These calculated values have been blurred a little, so none is exact.

In this work, the migration barrier for 3D percolation for migration of the magnesium interstitial in ordered zinc blende SiGe (#216, q = +2) at the approximate r²SCAN level is 1.0 eV.
The predicted valence-band edge of the first layer above that of the second layer for ZnS0.375Se0.625/Al0.875Ga0.125P0.6875Sb0.3125 on Ge(110), using approximate HSE06 with spin–orbit coupling, is -1.1 eV.
Within approximate r²SCAN, the migration barrier for 3D percolation for migration of the platinum interstitial in 3C-silicon carbide (#216, q = 0) comes to about 2.56 eV.
Evaluating the acceptor ionization energy (-1/0) for a lithium dopant on a magnesium site in B1 magnesia with approximate HSE06 gives -0.43 eV.
For the conduction-band edge of the film above that of the substrate for P-4m2 HgCdTe2(100) [zincblende (110)] on P-4m2 Ga2AsP(100) [zincblende (110)], the approximate r2SCAN+rVV10 with HSE06 band edges value is about -1.5 eV.
The approximate r2SCAN (Ansatz, on a learned potential's structure, mesh ang: 32) prediction for the segregation energy per point defect of a Σ5(210) grain boundary in Cu with C in hole 2 and S for its roomy atom is about -0.49 eV.
For YAlO$_{3}$ (001) covered by W (110), we find the approximate r2SCAN+rVV10 with HSE06 band edges n-type barrier height to be about 2.79 eV.
The table lists the approximate PBE0 pair binding energy for F$_{O}^{•}$ + N$_{O}^{••}$ ⇌ (F$_{O}$-N$_{O}$)$^{•••}$ (isolated defects minus complex) for a defect pair of a nitrogen dopant on an oxygen site and a fluorine dopant on an oxygen site in monoclinic hafnium dioxide as about -0.3 eV.
Question: For S on P's site next to Se on P's site in zinc-blende InP (F-43m), what is the pair binding energy for Fermi level in the middle of the gap (isolated defects minus complex) in approximate HSE06? Answer: -0.42 eV.
Approximate HSE06 puts the relative energy (As site in bulk-like AlAs vs. main interface site) for C substituting for As at the AlAs/GaAs(001) heterointerface (areal density 1.56 × 10¹⁴ cm⁻²) at 0.07 eV.
This section concerns vacancy-assisted diffusion of substitutional selenium on arsenic sites in zinc blende gallium(III) arsenide (#216, q = -2), whose maximum saddle-point energy of jumps in which the solute moves in approximate r²SCAN is about 3.22 eV.
According to approximate HSE06 with spin–orbit coupling, the change in n-type Schottky barrier height for the tin dopant replacing silicon at film site 1, next to 6 Ti and 2 Si atoms, in sample 11 of an amorphous Ti$_{0.50}$Si$_{0.50}$ contact to silicon equals about -0.02 eV.
Based on approximate HSE06, the pair binding energy for Ga$_{Sb}$′ + Si$_{Sb}$′ ⇌ (Ga$_{Sb}$-Si$_{Sb}$)′′ (isolated defects minus complex) for a defect pair of a silicon dopant on an antimony site and gallium on the antimony site in zinc blende gallium antimonide (#216) (remark: Ga_Sb(-1) may not be converged) is estimated at about -0.1 eV.
For a defect pair of a silicon dopant on a hafnium site and a nitrogen dopant on an oxygen site in ferroelectric orthorhombic hafnium dioxide, we find the approximate HSE06 pair binding energy for N$_{O}^{•••}$ + Si$_{Hf}^{×}$ ⇌ (N$_{O}$-Si$_{Hf}$)$^{•••}$ (isolated defects minus complex) to be about 2.31 eV.
Note on tetragonal ZrO$_{2}$ (001)/La$_{2}$SiO$_{5}$ (100): work of separation W$_{sep}$ with approximate r2SCAN+rVV10 is 1.4 J/m².
